# Surrogate-model predictions for known or invented materials

When Rb(O2)4 (space group #12) is calculated with ML-r2SCAN+rVV10, the modulus of rigidity (G) is 8.9 GPa.
When CdTe (001) covered by RhGe is calculated with ML-r2SCAN, the areal energy density of the interface is 0.99 J m-2.
We ran ML-r2SCAN+rVV10 on Ag2SeBr6 (space group #162) and found that its m_h is 1.76 m_0.
When K4Ac14Sn16PtI14 (space group C2/c) is calculated with ML-r2SCAN+rVV10, the E_form is -1.24 eV/atom.
We ran ML-r2SCAN with hybrid band edges on the amorphous SiO1.22P0.52–InGaAs2 interface (remark: a learned potential made the glass; this method failed a lab check) and found that its CBO (barrier for electrons) is 3.89 eV.
We ran ML-HSE06 on TiFe2Pd6Pb2O21 (space group #6) and found that its estimated bandgap is 1.91 eV.
When a Si1−xGex (x = 0.6875)/GaAs0.125P0.625Sb0.25 heterostructure grown on GaAs(001) is calculated with ML-HSE06 + spin-orbit coupling (remark: this method failed a lab check), the CBO (GaAs0.125P0.625Sb0.25 relative to Si0.3125Ge0.6875) is 0.33 eV.
When the neutral aluminum vacancy in Y2Pd3Al9 (space group #63) (under aluminum-rich conditions) is calculated with ML-r2SCAN, the energy of formation is 1.64 eV.
We ran ML-RPBE on the (001) face of TaCu4Si3Ni (space group #129) and found that its surface energy σ is 1.12 J m-2.
When Li6PSe5I (space group #84) is calculated with ML-r2SCAN, the m_h is 1.51 m_0.
When Sc2SeS2 (space group P-3m1) is calculated with ML-r2SCAN and r2SCAN+rVV10, the ε_inf is 7.53.
When the NdCd (100)/SrZnO2 (101) contact is calculated with ML-r2SCAN+rVV10 with HSE06 band edges (remark: this method failed a lab check; 4f levels left out), the n-type SBH is 0.12 eV.
When the (010) face of Y4InAlO (space group #63) is calculated with ML-r2SCAN, the r²SCAN adsorption energy of S is -3.05 eV.
When amorphous Al75Sb25 oxynitride with 17% N is calculated with an ML model of a learned potential, the volumetric mass density is 3.78 g cm⁻³.
We ran ML-r2SCAN+rVV10 on LaAgGeTe3 (space group P21/m) (at 300 K) and found that its monoisotopic lattice thermal conductivity is 0.84 W m-1 K-1.
We ran ML-r2SCAN on TiAg4Ge2MoO11 (space group #87) (remark: without LO-TO splitting) and found that its highest-frequency Γ mode without LO–TO splitting is 825 1/cm.
When Mg6ZnIn (space group #187) is calculated with ML-r2SCAN+rVV10, the E_form is -0.05 eV/atom.
We ran ML-r2SCAN on the (100) surface of Tb2Ti3Ge4 (space group Pnma) and found that its surface energy σ is 1.63 J m-2.
When Cs2NaAsF6 (space group R-3) (at 300 K) is calculated with ML-r2SCAN, the monoisotopic lattice thermal conductivity is 0.87 W m-1 K-1.
When CsInZrTe3 (space group P21/c) is calculated with ML-r2SCAN, the E_form is -0.99 eV/atom.
When KAlSbPO6 (space group #33) is calculated with ML-r2SCAN, the estimated bandgap is 4.63 eV.
We ran ML-r2SCAN on AcNi2Ge (space group #166) and found that its direction-averaged coefficient of linear thermal expansion (CLTE) at 300 K is 11.0 10⁻⁶/K.
We ran ML-r2SCAN on the a-SiO2/a-HfO2 heterostructure with a ternary oxide interlayer of 75 cation% V and 25 cation% B (remark: a learned potential made the glass; this method failed a lab check; the HfO2 is largely crystalline) and found that its gate threshold voltage shift is -0.206 V.
We ran ML-r2SCAN+rVV10 on the Td-WTe2–ML MoS2 interface and found that its work per unit area to rigidly separate the interface is 0.27 J m-2.